Machine-learning estimates, not calculations

Within estimated r2SCAN+rVV10, P6322 Ni3N(0001) on P63/mcm Sc5Si3(0001) is found to have an ideal work of separation of 3.9 J m⁻².

Within estimated r2SCAN+rVV10, a full-Heusler Co2MnAl(110)/cubic ZrC(100) junction is found to have an ideal work of separation of 3 J m⁻².

P6/mmm ZrB2(10-11) on P63/mmc Li3As(0001) was studied in estimated r2SCAN+rVV10 (remark: this method failed a lab check: work of separation), where its ideal work of separation equals 1.4 J m⁻².

Within estimated r2SCAN+rVV10, a Chevrel-phase Mo3Te4(11-20)/orthorhombic Pd3S(111) junction is found to have an ideal work of separation of 1.5 J m⁻².